Rough figures, taken from calculations and perturbed at random.

For the E$_{seg}$ (relative to bulk Al$_{0.5}$Ga$_{0.5}$As) of Bi substituting for As at the Al$_{0.5}$Ga$_{0.5}$As/GaAs(001) heterointerface (1.56 x 10^14 cm^-2), approximate r2SCAN yields about -0.25 eV.
Checked the approximate HSE06 E$_{seg}$ (relative to bulk In$_{0.25}$Ga$_{0.75}$As) for Si in place of Ga or In at the interface of In0.25Ga0.75As on GaAs(001) (1.56×10¹⁴ per cm²) and got 0.00 eV.
For a Σ11(332) grain boundary in molybdenum with carbon occupying interstitial position 1, the E$_{seg}$ per defect expected from approximate r2SCAN is about -2.17 eV.
Q: What is the approximate r2SCAN minimum computed energy of the pair at 5.45 Å relative to the pair at its shortest separation (total charge +1) for B on Si's site next to Se on Si's site in diamond cubic Si (Fd-3m)? A: 0.12 eV.
Estimated E$_b$ for Ge$_{Zr}^{1+}$ + Y$_{Zr}^{0}$ -> (Ge$_{Zr}$–Y$_{Zr}$)$^{1+}$ (positive if bound) for Ge on Zr's site next to Y on Zr's site in monoclinic ZrO2 (P21/c) (remark: the host may rearrange around Ge_Zr–Y_Zr(+1)) (approximate PBE0): about 0.65 eV.
[approximate HSE06] The dopant segregation energy (interface minus Ge bulk) for Be in place of Ge or Si at the interface of Si0.5Ge0.5 on Ge(001) (1.55×10¹⁴ per cm²) (remark: the alloy is an ordered stand-in) is about 0.11 eV.
The approximate HSE06 metastable (1-/0) thermodynamic transition level above the valence band edge for the C$_{B}$–V$_{N}$ complex in h-boron nitride (P6$_3$/mmc, #194) (remark: C_B–v_N can rearrange into a lower defect) is about 4.39 eV.
For the relative energy (Ga site in the 2nd atomic layer of GaAs vs. main interface site) of Mg_Ga or Mg_In at the In$_{0.5}$Ga$_{0.5}$P/GaAs(001) interface (1.56 x 10^14 cm^-2), approximate HSE06 yields 0.11 eV.
Density functional theory with approximate HSE06 puts the E$_{seg}$ (relative to bulk In$_{0.25}$Ga$_{0.75}$As) for Zn_Ga or Zn_In at the In$_{0.25}$Ga$_{0.75}$As/GaAs(001) interface (1.56 x 10^14 cm^-2) at about 0.08 eV.
In approximate r2SCAN, the (0/1+) thermodynamic transition level above the valence band edge associated with S on O's site next to interstitial F in alpha-quartz SiO2 (P3221) is 1.31 eV.
The E$_b$ for Fermi level in the middle of the gap (positive if bound) for Al on Ge's site next to Ga on Ge's site in rutile GeO2 (P42/mnm), according to approximate HSE06, is about -0.5 eV.
The approximate HSE06 value of the metastable (0/1+) thermodynamic transition level above the valence band edge for Al on Si's site next to Y on Hf's site in HfSiO4 (I41/amd) (remark: the host may rearrange around Al_Si–Y_Hf(+1)) is about 0.9 eV.
In the case of B_Si at the a-Hf$_{0.50}$Si$_{0.50}$/Si contact (sample 3, plane 2, site 4, neighbours: 2 Hf, 4 Si), the dopant segregation energy referenced to the bulk from approximate HSE06 with spin–orbit coupling is about -1.3 eV.
Evaluating the electron barrier height shift for S_Si at the a-Ti$_{0.50}$Si$_{0.50}$/Si contact (sample 1, plane 1, site 1, neighbours: 2 Ti, 4 Si) with approximate r2SCAN (VASP, relaxed) gives about -0.03 eV.
For reference, the approximate HSE06 E$_b$ for neutral defects (positive if bound) for the Mg$_{Ga}$–Mg$_{Ga}$ complex in β-gallia is 0.27 eV.
Approximate r2SCAN | the Ge$_{Ga}$–Mg$_{Ga}$ complex in gallium(III) nitride | minimum computed energy of the pair at 4.5 Å relative to the pair at its shortest separation (total charge 0) | about 0.22 eV
In the approximate r2SCAN description of Si solute in Ag at 550 K, the grain-boundary segregation free energy ΔG$_{seg}$ is about -0.43 eV.
In the case of the C$_{O}$–C$_{O}$ complex in ordered Hf$_{0.5}$Zr$_{0.5}$O$_2$ (Pc, #7, long-range-ordered alloy) (remark: a level of C_O–C_O may be missing), the (2-/0) thermodynamic transition level above the valence band edge from approximate PBE0 is 4.3 eV.
